Surrogate-model predictions

At the ML-estimated DFT-HSE06 level, Li at an interstitial site next to F at an interstitial site in baddeleyite-type hafnium oxide shows a binding energy (positive if they attract) (Fermi level at mid-gap) of 0.67 eV.
According to ML-estimated DFT-HSE06, a C-for-Si substitution next to a Ba-for-Si substitution in β-silicon nitride has a binding energy (positive if they attract) (Ba_Si(-1) + C_Si(0) → Ba_Si–C_Si(-1)) of 1.94 eV.
According to ML-DFT-HSE06, a Si-for-Mo substitution next to a Se-for-S substitution in 2H-molybdenum disulfide has a binding energy (positive if they attract) (Se_S(0) + Si_Mo(-2) → Se_S–Si_Mo(-2)) of -0.02 eV.
At the ML-DFT-HSE06 level, interstitial vanadium diffusion in monoclinic zirconia (#14) (q = +5) shows a migration barrier of 1.96 eV.
According to surrogate DFT-r2SCAN, As migration by the interstitial mechanism in WS2 (P63/mmc) (bulk 2H, charge -1) has a migration barrier of 1.04 eV.
According to ML-predicted DFT-r2SCAN, diffusion of the La_Ga-V_Ga complex in zinc-blende gallium phosphide (#216) (q = -3) has a migration barrier of 2.5 eV.
According to estimated DFT-HSE06, a N-for-As substitution next to a Ca-for-Ga substitution in cubic gallium arsenide has a binding energy (positive if they attract) (between neutral defects) of 0.89 eV.
According to ML-estimated DFT-HSE06, a N interstitial next to Cr at an interstitial site in wurtzite gallium nitride has a binding energy (positive if they attract) (Cr_i(+2) + N_i(+1) → Cr_i–N_i(+3)) of 0.26 eV.